Estimated by a model fitted to DFT

| Crystal | Symmetry | System | Functional | Remark | Result |
|---|---|---|---|---|---|
| 4H-SiC | - | Cl on C's site next to Te on Si's site | ML-HSE06 | - | binding energy (positive if they attract) (Cl_C(+3) + Te_Si(+2) → Cl_C–Te_Si(+5)) -3.01 eV |
| HfZrO4 | Pc | Al_Hf-Ba_Zr pair, an ordered alloy | surrogate HSE06 | - | binding energy, neutral complex from neutral partners 1.55 eV |
| Si | Fd-3m | interstitial C atoms with charge +2, diamond-cubic | surrogate HSE06 | - | long-range migration barrier 0.91 eV |
| h-BN | P63/mmc | nearest-neighbor pair of substitutional lutetium on the boron sublattice and gallium on the boron site | ML-predicted HSE06 | - | binding energy (positive if they attract) (Ga_B(0) + Lu_B(+1) → Ga_B–Lu_B(+1)) 0.54 eV |
| β-Ga2O3 | C2/m | 1NN complex of the F-on-O substitution with a single Cr interstitial | surrogate HSE06 | - | binding energy when E_F lies at mid-gap -0.78 eV |
| ZnSe | F-43m | +3 state of Fe in interstitial configuration, zinc-blende | surrogate r2SCAN | - | migration barrier 0.89 eV |
| monoclinic ZrO2 | - | As in place of one Zr atom paired with a Ca atom occupying a Zr site | surrogate HSE06 | - | equilibrium binding energy at the conduction band's bottom -0.74 eV |
| SiGe, ordered as zinc blende (the real alloy is random) | - | nearest-neighbour pair of substitutional Zn on the Si site and B on the Ge sublattice | ML-HSE06 | shallow levels aren't counted | 0/-1 thermodynamic level (from VBM) 0.05 eV |
| zinc-blende ZnS | - | Zn-site Sn with an adjacent Zn vacancy in charge state 0 | ML-predicted r2SCAN | - | migration barrier 1.79 eV |
| α-Al2O3 | - | complex of Li substituting for Al and Y occupying one Al site at nearest-neighbour separation | estimated HSE06 | - | binding energy of the -1 complex 0.53 eV |
| polar orthorhombic HfO2 | Pca21 | complex of substitutional N on the O site and the Na interstitial at nearest-neighbour separation | ML-estimated HSE06 | shallow levels aren't counted | 0/-2 ionization level above the VBM 5.77 eV |
| zinc-blende InP | - | single As atom replacing In as a nearest neighbour of Ba on the In sublattice | ML-estimated HSE06 | shallow levels aren't counted | location of ε(0/-1) above the valence band edge 1.12 eV |
| GaSb | - | S_int carrying total charge 0, zinc-blende | ML-predicted r2SCAN | - | energy barrier for diffusion (excluding formation) 0.83 eV |
| wurtzite ZnO | P63mc | complex of Ag on the Zn sublattice and one Hf atom in place of a host Zn atom at nearest-neighbour separation | ML-estimated HSE06 | - | binding energy for Ag_Zn(0) + Hf_Zn(+2) → Ag_Zn–Hf_Zn(+2) 0.25 eV |
| zinc-blende GaP | - | interstitial Li paired with a Na atom at an interstitial site | ML-HSE06 | - | binding energy (positive if they attract) (between neutral defects) -0.08 eV |
| zinc-blende GaAs | - | Fe on Ga's site next to N on As's site | ML-estimated HSE06 | shallow levels aren't counted | 0/-1 level below the conduction band minimum 0.98 eV |